## Mg2TeO [Pna21], (320) surface
ML-DFT (r2SCAN) results
E_surf: 0.58 J m⁻²

## (11-22)-oriented In2Nd4O9 surface [P-3c1]
ML-DFT (r2SCAN) results
E_surf: 1.14 J m⁻²